Estimated by a model fitted to DFT

- Y3Al5O12 in Ia-3d, Cr migration by the interstitial mechanism, garnet, charge +2: surrogate DFT (r2SCAN) migration barrier 0.87 eV
- wurtzite beryllium monoxide, V<sub>O</sub>-mediated C<sub>O</sub> diffusion, doubly negative: estimated DFT (r2SCAN) migration barrier 5.08 eV
- β-gallium sesquioxide, complex formed by substitutional Nb on the Ga site and substitutional N on the O site: ML-hybrid DFT (HSE06) binding energy (N<sub>O</sub> (q = -1) + Nb<sub>Ga</sub> (q = +2) -> (N<sub>O</sub>-Nb<sub>Ga</sub>) (q = +1), > 0 is attractive) 1.44 eV
- 4H-carborundum, V<sub>Si</sub>-mediated H<sub>Si</sub> diffusion, singly positive: surrogate DFT (r2SCAN) migration barrier 4.08 eV
- β-trisilicon tetranitride, complex formed by substitutional Zn on the Si site and substitutional Sn on the Si site: ML-hybrid DFT (HSE06) binding energy (neutral pair from neutral constituents, > 0 is attractive) 0.22 eV
- quartz (silicon(IV) oxide) in P3<sub>2</sub>21, complex formed by Li in an interstitial position and C in an interstitial position: ML-predicted hybrid DFT (HSE06) binding energy (neutral pair from neutral constituents, > 0 is attractive) 3.95 eV
- WS2 in P63/mmc, La migration by the interstitial mechanism, bulk 2H, charge +3: ML-predicted DFT (r2SCAN) migration barrier 1.52 eV
- wurtzite ZnO in P63mc, S on O's site next to interstitial vanadium (V, which isn't a vacancy): ML-estimated hybrid DFT (HSE06) (remark: shallow levels aren't counted) (+/2+) double donor level above the valence band 1.91 eV
- GaN in P63mc, Fe migration by the interstitial mechanism, wurtzite, charge +3: ML-hybrid DFT (HSE06) migration barrier 1.63 eV
- aluminium nitride, complex formed by substitutional Nb on the Al site and substitutional As on the N site: ML-estimated hybrid DFT (HSE06) binding energy (As<sub>N</sub> (q = 0) + Nb<sub>Al</sub> (q = +2) -> (As<sub>N</sub>-Nb<sub>Al</sub>) (q = +2), > 0 is attractive) 0.57 eV
- monoclinic zirconium(IV) oxide, complex formed by substitutional C on the Zr site and substitutional C on the O site: estimated hybrid DFT (HSE06) (remark: shallow levels aren't counted) (2+/4+) transition level below the conduction band 2.49 eV
- orthorhombic disilicon dinitride oxide, Sn diffusing interstitially, doubly positive: ML-predicted DFT (r2SCAN) migration barrier 0.91 eV
- hafnium(IV) oxide in Pca2<sub>1</sub>, complex formed by substitutional Lu on the Hf site and substitutional B on the Hf site: ML-estimated hybrid DFT (HSE06) binding energy (neutral pair from neutral constituents, > 0 is attractive) 1.23 eV
- boron nitride in F-43m, complex formed by substitutional Ti on the B site and substitutional Mg on the B site: ML-estimated hybrid DFT (HSE06) binding energy (E<sub>F</sub> at midgap, > 0 is attractive) 0.99 eV
- zinc-blende SiGe, complex formed by Co in an interstitial position and substitutional Zn on the Si site, ordered arrangement of the alloy atoms: ML-estimated hybrid DFT (HSE06) binding energy (Zn<sub>Si</sub> (q = -1) + Co<sub>i</sub> (q = +1) -> (Zn<sub>Si</sub>-Co<sub>i</sub>) (q = 0), > 0 is attractive) 0.72 eV
- germanium, complex formed by Te at a substitutional site and As at a substitutional site: ML-hybrid DFT (HSE06) (remark: shallow levels aren't counted) (+/2+) double donor level above the valence band 0.21 eV
- alpha-Al2O3 in R-3c, Fe on Al's site next to Hf on Al's site: ML-estimated hybrid DFT (HSE06) (remark: shallow levels aren't counted) (-/0) acceptor level above the valence band 6.62 eV
- cubic diamond (carbon), complex formed by Li in an interstitial position and Mn at a substitutional site: ML-estimated hybrid DFT (HSE06) binding energy (Mn<sub>C</sub> (q = 0) + Li<sub>i</sub> (q = 0) -> (Mn<sub>C</sub>-Li<sub>i</sub>) (q = 0), > 0 is attractive) 3.42 eV
- zircon-type ZrSiO<sub>4</sub>, complex formed by substitutional Mo on the Zr site and substitutional Ca on the Si site: surrogate hybrid DFT (HSE06) (remark: shallow levels aren't counted) (0/+) donor level above the valence band 1.13 eV
- c-boron monoarsenide, complex formed by substitutional Re on the B site and substitutional P on the As site: ML-predicted hybrid DFT (HSE06) binding energy (P<sub>As</sub> (q = 0) + Re<sub>B</sub> (q = +2) -> (P<sub>As</sub>-Re<sub>B</sub>) (q = +2), > 0 is attractive) 0.13 eV
- tetragonal strontium titanium trioxide in I4/mcm, complex formed by substitutional W on the Ti site and substitutional Mg on the Ti site: ML-hybrid DFT (HSE06) binding energy (Mg<sub>Ti</sub> (q = -2) + W<sub>Ti</sub> (q = +1) -> (Mg<sub>Ti</sub>-W<sub>Ti</sub>) (q = -1), > 0 is attractive) 0.07 eV
- indium monophosphide, complex formed by substitutional Sr on the In site and substitutional Mg on the In site: ML-hybrid DFT (HSE06) (remark: shallow levels aren't counted) (2-/0) transition level above the valence band 0.41 eV
- rock-salt tantalum(IV) carbide, V<sub>Ta</sub>-mediated F<sub>Ta</sub> diffusion: ML-estimated DFT (r2SCAN) migration barrier 4.76 eV
- tetragonal tin(II) oxide, Bi diffusing interstitially, triply positive: ML-hybrid DFT (HSE06) migration barrier 1.15 eV
- diamond cubic Si in Fd-3m, Al on Si's site next to interstitial N: ML-hybrid DFT (HSE06) binding energy (neutral pair from neutral constituents, > 0 is attractive) 1.64 eV
- bixbyite diindium trioxide in Ia-3, complex formed by an O vacancy and substitutional Y on the In site: ML-estimated hybrid DFT (HSE06) binding energy (neutral pair from neutral constituents, > 0 is attractive) -0.22 eV
- rock-salt titanium(IV) carbide, V<sub>Ti</sub>-mediated Ni<sub>Ti</sub> diffusion: ML-DFT (r2SCAN) migration barrier 4.61 eV
- rutile germanium(IV) oxide, complex formed by F in an interstitial position and substitutional Y on the Ge site: ML-hybrid DFT (HSE06) binding energy (Y<sub>Ge</sub> (q = -1) + F<sub>i</sub> (q = 0) -> (Y<sub>Ge</sub>-F<sub>i</sub>) (q = -1), > 0 is attractive) 0.84 eV
- Cu2O in Pn-3m, Al on Cu's site next to a vacancy of O: estimated hybrid DFT (HSE06) binding energy (Al<sub>Cu</sub> (q = 0) + V<sub>O</sub> (q = 0) -> (Al<sub>Cu</sub>-V<sub>O</sub>) (q = 0), > 0 is attractive) -0.02 eV
- gallium monoarsenide, complex formed by substitutional Sn on the Ga site and substitutional Fe on the Ga site: ML-hybrid DFT (HSE06) binding energy (Fe<sub>Ga</sub> (q = 0) + Sn<sub>Ga</sub> (q = +1) -> (Fe<sub>Ga</sub>-Sn<sub>Ga</sub>) (q = +1), > 0 is attractive) 0.05 eV
- NiSi2 in Fm-3m, N migration by the vacancy mechanism, fluorite-type, on Si's site, paired with a vacancy of Si: ML-predicted DFT (r2SCAN) migration barrier 1.76 eV
- hafnium zirconate in Pc, complex formed by substitutional Zn on the Hf site and substitutional Ga on the Hf site, ordered arrangement of the alloy atoms: ML-estimated hybrid DFT (HSE06) binding energy (Ga<sub>Hf</sub> (q = -3) + Zn<sub>Hf</sub> (q = -2) -> (Ga<sub>Hf</sub>-Zn<sub>Hf</sub>) (q = -5), > 0 is attractive) -0.48 eV